Crystal & Space group & Theory & Remark & Result \\
\hline
amorphous Sn$_{24}$Hf$_{9.3}$O$_{66.7}$ & - & ML-r2SCAN with HSE06's shift & a learned potential made the glass; this method failed a lab check & estimated Tauc-plot optical bandgap 3.0 eV \\
Ca$_{2}$AlTiSi$_{2}$O$_{9}$F & P1, No. 1 & ML-r²SCAN & - & electron effective mass m* 5 m0 \\